Estimates, from a fitted model

Columns: ML-estimated static dielectric constant; ML-estimated Debye temperature [K]; ML-estimated band-gap energy [eV]; ML-estimated volume per atom [Å³]; ML-estimated energy of formation [eV/atom]
neodymium ytterbium titanium oxide (Nd₁.₉₄Yb₀.₀₆Ti₂O₇) is 40.9 518 3.54 12.30 -3.6
LiMg₂ReH₆O₉ is 6.4 404 3.77 10.02 -1.7
thallium nickel tin fluoride (Tl₃Ni₃Sn₂F₁₃) is 12.3 223 3.56 15.87 -2.1
cesium phosphide (Cs₃P) is 13.2 108 1.05 43.2 -0.39
Tb2Se3 is 19.8 239 1.77 24.7 -2.1
In4ZnFeS8 is 12.7 268 1.66 22.0 -0.74
tantalum iodide (TaI₅) is 7.6 99.3 1.34 38.6 -0.47
SrCuC₂O₆ is 7.0 396 3.07 11.93 -1.9
Sr₂RuCoMo₃O₁₂ is 10.5 338 1.32 13.79 -2.2
zinc gallium bromide (Zn₃GaBr₉) is 5.8 144 4.39 30.5 -1.1
strontium lanthanum aluminum oxide (SrLaAl₃O₇) (P2₁) is 12.5 490 6.09 13.52 -3.5
As₂Ga₂O₇Sr is 8.1 309 4.26 15.85 -2.1
Rb₂TeC₂ is 7.9 159 3.03 30.0 -0.28
strontium europium niobium oxide (Sr₂EuNbO₆) is 31.5 405 3.46 14.32 -3.3
Bi0.38Y0.62VO4 is 21.9 384 2.70 13.48 -2.7
RbNa2BS3 is 7.6 225 3.51 24.2 -1.2
praseodymium tantalum oxide (PrTaO₄) is 21.6 404 4.40 13.37 -3.5
lithium silver sulfide (LiAgS) is 13.9 273 1.82 17.51 -0.78
europium zinc cadmium phosphide (EuZnCdP₂) is 18.9 285 1.27 21.8 -0.80
LiAgO is 9.2 273 2.23 13.66 -1.1
cadmium chloride (CdCl) is 12.8 160 3.54 25.8 -1.0
Sr₆Si₄CoPb₂O₁₇ is 12.3 383 3.16 14.62 -2.9
manganese strontium niobium oxide (MnSr₃Nb₂O₉) is 40.5 456 2.41 13.11 -3.1
KTcH₆O₇ is 5.2 281 3.84 11.41 -1.3